Estimates from a network trained on simulations for known or invented materials (not calculations)

[ML-HSE06] intermetallic La2Mg7 [R-3m, #166]: estimated electronic band gap = 0.0 eV
[ML-HSE06] Sr2CaCrO6 [Fdd2]: estimated electronic band gap = 2.3 eV
[ML-HSE06] Hf7Zr7Ti12Si3N [P4/mmm, #123]: estimated electronic band gap = 0.0 eV
[ML-HSE06] FrSc5Te8 (francium scandium telluride) [F-43m, #216]: estimated electronic band gap = 1.5 eV
[ML-HSE06] BaHF7 [P21/c, #14]: estimated electronic band gap = 4.9 eV
[ML-HSE06] CsLaSeO [P21/m]: estimated electronic band gap = 3.4 eV
[ML-HSE06] Rb3ScPu2S6 (rubidium scandium plutonium sulfide) [C2/m, #12]: estimated electronic band gap = 2.4 eV
[ML-HSE06] BaPt2Se4 (barium platinum selenide) [P21/m, #11]: estimated electronic band gap = 1.5 eV
[ML-HSE06] Ag2NiTe3 (silver nickel telluride) [Cmcm, #63]: estimated electronic band gap = 0.0 eV
[ML-HSE06] Si6H4AgN3O3 [P-1, #2]: estimated electronic band gap = 3.7 eV
[ML-HSE06] IrCu7Cl12 (iridium copper chloride) [P-1, #2]: estimated electronic band gap = 0.2 eV
[ML-HSE06] C12H14Cl4CuF2N2 [P21/c]: estimated electronic band gap = 3.2 eV